Task: estimate the ML-r²SCAN with HSE06 band edges result for V₃Sn/GaAs(110) (remark: this method failed a lab check).
Answer: barrier height ΦBn 0.6 eV

Q: What does ML-r²SCAN with HSE06 band edges give for V2C on BP(001) (remark: this method failed a lab check)?
A: The barrier height ΦBn is 1.1 eV.

Task: estimate the ML-r²SCAN with HSE06 band edges result for TiSi/ZnO(0001) (remark: this method failed a lab check).
Answer: barrier height ΦBn -0.8 eV

Task: estimate the ML-r²SCAN with HSE06 band edges result for ZrAl₃/AlN(101̄0) (remark: this method failed a lab check).
Answer: barrier height ΦBn 2.4 eV

Task: estimate the ML-r²SCAN with HSE06 band edges result for LaPb₃/AlN(0001) (remark: this method failed a lab check).
Answer: barrier height ΦBn 2.3 eV

Q: What does ML-r²SCAN with HSE06 band edges give for Ni3Ge on Ga2AsSb(001) (remark: this method failed a lab check)?
A: The barrier height ΦBn is 0.2 eV.

Q: What does ML-r²SCAN with HSE06 band edges give for MgY/6H-SiC(0001̄) (remark: this method failed a lab check)?
A: The barrier height ΦBn is 1.5 eV.

Task: estimate the ML-r²SCAN with HSE06 band edges result for TiAl₃/Ge(110) (remark: this method failed a lab check).
Answer: barrier height ΦBn 0.5 eV

Q: What does ML-r²SCAN with HSE06 band edges give for V₃Pt/β-Ga₂O₃(100) (remark: this method failed a lab check)?
A: The barrier height ΦBn is 0.3 eV.

Q: What does ML-r²SCAN with HSE06 band edges give for Nb₄N₅/BP(110) (remark: this method failed a lab check)?
A: The barrier height ΦBn is 1.3 eV.

Q: What does ML-r²SCAN with HSE06 band edges give for RuGa on 6H-SiC(0001) (remark: this method failed a lab check)?
A: The barrier height ΦBn is 1.2 eV.

Q: What does ML-r²SCAN with HSE06 band edges give for NiSi2 on c-BN(001) (remark: this method failed a lab check)?
A: The barrier height ΦBn is 3.1 eV.